Q: What does ML-DFT-r2SCAN give for the monoclinic intermetallic Ba4RhSn (010) surface in C2/c, monoclinic?
A: The workfunction is 2.23 eV.

Q: What does ML-DFT-r2SCAN give for the tetragonal Hf4AsHg (001) surface in P4/mmm, tetragonal?
A: The workfunction is 4.16 eV.